ML-r²SCAN predicts that a neutral Ge vacancy in K2GeSi3O9 [P63/m] (Ge-rich) has a defect formation energy of 12.12 eV.
ML-PBEsol predicts that a neutral O vacancy in KSr3Ir2Ta2O12 [P42/n] (O-rich) has a defect formation energy of 4.28 eV.
ML-r²SCAN gives a neutral hafnium vacancy (V_{Hf}) in intermetallic Hf₃Al₄Ga₄ [Immm] (Hf-rich) a defect formation energy of 1.47 eV.
ML-r²SCAN predicts that a neutral carbon vacancy (V_{C}) in holmium rhodium carbide (HoRh₂C₃) [P3̄m1] (C-rich) has a defect formation energy of 0.12 eV.